Estimated by a model fitted to DFT

| Compound | Functional | Remark | Result |
|---|---|---|---|
| Ti₂C(110) (Fd-3m)/SrN₆(011) (Fddd) interface | ML-estimated r2SCAN+rVV10 | this method failed a lab check: work of separation | work of separation per unit area 3.16 J/m2 |
| Th(111) (Fm-3m)/PtAl(111) (P2₁3) interface | ML-estimated r2SCAN+rVV10 | - | work of separation per unit area 3.82 J/m2 |
| P4/mmm K2PdCl4(001) on F-43m InP(110) | ML-estimated r2SCAN+rVV10 | - | work of separation per unit area 0.22 J/m2 |
| LaRu₂(100) (Fd-3m)/ScB₁₂(110) (Fm-3m) interface | ML-estimated r2SCAN+rVV10 | - | work of separation per unit area 3.95 J/m2 |
| ZrGeTe₄(010) (Cmc2₁)/ZnSiAs₂(101) (I-42d) interface | ML-estimated r2SCAN+rVV10 | - | work of separation per unit area 0.2 J/m2 |
| RuO₂(100) (P4₂/mnm)/V₃B₄(110) (Immm) interface | ML-estimated r2SCAN+rVV10 | - | work of separation per unit area 3.6 J/m2 |
| SrTa₂O₆(100) (Pnma)/SrTiN₂(001) (P4/nmm) interface | ML-estimated r2SCAN+rVV10 | - | work of separation per unit area 0.88 J/m2 |
| Pm-3m Ba3SnO(100) on Pnma MoO3(100) | ML-estimated r2SCAN+rVV10 | this method failed a lab check: work of separation | work of separation per unit area 2.38 J/m2 |
| AlAs(110) (F-43m)/Th₂N₂Te(101) (I4/mmm) interface | ML-estimated r2SCAN+rVV10 | - | work of separation per unit area 0.7 J/m2 |
| RbNdS₂(10-14) (R-3m)/BeO(11-20) (P6₃mc) interface | ML-estimated r2SCAN+rVV10 | - | work of separation per unit area 0.6 J/m2 |
| zabuyelite-structured Li₂CO₃(001)–La(001) interface | ML-estimated r2SCAN+rVV10 | this method failed a lab check: a work of adhesion's change between two substrates | interface separation energy 0.43 J/m2 |
| Cmcm ScGe2(010) on F-43m ScAuSn(110) | ML-estimated r2SCAN+rVV10 | this method failed a lab check: work of separation | work of separation per unit area 2.17 J/m2 |
| MoO₂(101) (P4₂/mnm)/LaBO₃(100) (Pnma) interface | ML-estimated r2SCAN+rVV10 | this method failed a lab check: work of separation | work of separation per unit area 1.66 J/m2 |
| P63/mmc WSe2(0001) on P63/mmc CuAlO2(10-10) | ML-estimated r2SCAN+rVV10 | - | work of separation per unit area 0.33 J/m2 |
| AcCl₃(10-10) (P6₃/m)/CaSb₂O₆(11-20) (P-31m) interface | ML-estimated r2SCAN+rVV10 | - | work of separation per unit area 0.78 J/m2 |
| VH₂(111) (Fm-3m)/Si(111) (Fd-3m) interface | ML-estimated r2SCAN+rVV10 | this method failed a lab check: work of separation | work of separation per unit area 1.88 J/m2 |
| HgIn(11-20) (R-3m)/CdSe(110) (F-43m) interface | ML-estimated r2SCAN+rVV10 | this method failed a lab check: work of separation | work of separation per unit area 0.57 J/m2 |
| Na₂Te(111) (Fm-3m)/Si(111) (Fd-3m) interface | ML-estimated r2SCAN+rVV10 | - | work of separation per unit area 0.74 J/m2 |
| Cu₃Sn(100) (Pmmn)/GaPO₄(0001) (P3₁21) interface | ML-estimated r2SCAN+rVV10 | this method failed a lab check: work of separation | work of separation per unit area 1.51 J/m2 |
| VTc(111) (Pm-3m)/NaRhO₂(10-14) (R-3m) interface | ML-estimated r2SCAN+rVV10 | this method failed a lab check: work of separation | work of separation per unit area 2.92 J/m2 |
| P63/mmc Lu(0001) on I41/a CaZnF4(101) | ML-estimated r2SCAN+rVV10 | this method failed a lab check: work of separation | work of separation per unit area 3.23 J/m2 |
| P63mc Ru7B3(10-10) on P-3m1 Ta2C(10-10) | ML-estimated r2SCAN+rVV10 | - | work of separation per unit area 6.03 J/m2 |
| P-6m2 NbN(10-10) on Pnma Ca2Ge(100) | ML-estimated r2SCAN+rVV10 | this method failed a lab check: work of separation | work of separation per unit area 1.35 J/m2 |
| rock salt-structured HfN(001)–Nb(110) interface | ML-estimated r2SCAN+rVV10 | this method has passed no lab check, and failed one on pairs that react | interface separation energy 3.34 J/m2 |